Estimated by a model fitted to DFT

bcc Cr(100) on top of stannite Cu2CdGeTe4(110); surrogate r2SCAN+rVV10 (remark: this method failed a lab check: work of separation); work of separation 1.93 J/m²
P63/mmc WS2(0001) on Pnma NdScO3(100); surrogate r2SCAN+rVV10; work of separation 0.49 J/m²
Pb(111)–YAlO3(010) interface; surrogate r2SCAN+rVV10 (remark: this method failed a lab check: a work of adhesion's change between two substrates); work of separation 1.13 J/m²
cubic Pd16S7(110) on top of cubic HfRu(110); surrogate r2SCAN+rVV10; work of separation 3.72 J/m²